At the ML-r²SCAN+rVV10 level, C14H26CdN2O12 (P-1) shows a hole mass of 9 m0.
At the ML-r²SCAN+rVV10 level, BBr17Cs4Zr6 (P-421m) shows a hole mass of 7 m0.
According to ML-r²SCAN+rVV10, K2ZnSnTe2Se2 (Fmm2) has a hole mass of 0.7 m0.
According to ML-r2SCAN, B2GaO4PbSe (P212121) has a hole mass of 1.6 m0.
According to ML-r2SCAN, alpha-lithium nitridovanadate has a hole mass of 1.5 m0.
At the ML-r2SCAN level, CsNbO9Se2 (Pnma) shows a hole mass of 13 m0.
At the ML-r²SCAN+rVV10, without spin-orbit coupling, averaged at 300 K, over all directions level, BaGaInSe4 (P4/nbm) shows a ⟨m_h*⟩ of 1.0 m0.
At the ML-r2SCAN level, AgMg2O8P2 (P21/c) shows a hole mass of 7 m0.
At the ML-r2SCAN level, CaMgUO5 (C2/c) shows a hole mass of 2.6 m0.
At the ML-r²SCAN+U level, CsNO26Sb2W6 (P21/c) shows a hole mass of 6 m0.
According to ML-r²SCAN+rVV10, Mg2Cd3TeS4 (Cmc21) has a hole mass of 1.0 m0.
At the ML-HSE06 with spin-orbit coupling where it matters, averaged at 300 K, over all directions level, N4Nd3P (R3m) shows an avg. m_h* at the HSE06 level of 0.8 m0.
At the ML-r²SCAN+U level, KHfCoMoF10 (P-1) shows a hole mass of 28 m0.
At the ML-r2SCAN level, C6H12CaO12S2 (P-1) shows a hole mass of 11 m0.
At the ML-r²SCAN+rVV10 level, H6HfN3O4Re (P-1) shows a hole mass of 5 m0.
At the ML-r²SCAN+rVV10 level, CsNi2PtRbSe4 (Pm) shows a hole mass of 2.5 m0.